Estimates from a network trained on simulations (not calculations)

Ga2AsP (001) with an IrGe overlayer / ML-r2SCAN / energy per unit interface area 1.0 J/m2
ZnAl2S4 homobilayer (parent space group 186) / ML-r²SCAN+rVV10 (remark: this method failed a lab check) / work of adhesion (Wad) 0.45 J/m2
amorphous Hf67Zr14Al14Si5 oxynitride with 49% N / ML-r2SCAN (remark: a learned potential made the glass) / static relative permittivity 23
Nb (110) in contact with layered boron nitride-structured BN (0001) / ML-r²SCAN+rVV10 (remark: this method failed a lab check) / separation work 0.7 J/m2
Mo (110) in contact with Ta-ended ε-TaN-structured TaN (0001) / ML-r²SCAN+rVV10 (remark: this method failed a lab check) / separation work 6.1 J/m2
CoRu5 [I4/mcm] / ML-r2SCAN / K0 303 GPa
interface of Cd0.8125Zn0.1875Se with Mg0.375Cd0.625Se (substrate: GaSb(001)) / ML-HSE06 with spin–orbit coupling (remark: this method failed a lab check) / conduction band offset of Cd0.625Mg0.375Se with respect to Zn0.1875Cd0.8125Se 0.3 eV
CdIn2O4 [Fd-3m] / ML-HSE06 / electronic dielectric constant 3.9
Ni (001) in contact with C49-structured TiSi2 (010) / ML-r²SCAN+rVV10 (remark: this method failed a lab check) / separation work 4.4 J/m2
amorphous Sc0.6Al0.4O0.91N0.39 on GaAs / ML-r²SCAN with hybrid band edges (remark: a learned potential made the glass; this method failed a lab check) / electron barrier height 1.7 eV
amorphous N81Al19 / ML-r2SCAN (remark: a learned potential made the glass; the modulus is about 15% above a fully relaxed glass's) / Young's modulus of elasticity 75 GPa
Sb [R-3m], dilute solid solution of gallium / ML-r²SCAN+rVV10 / solution energy relative to the elemental solute 0.2 eV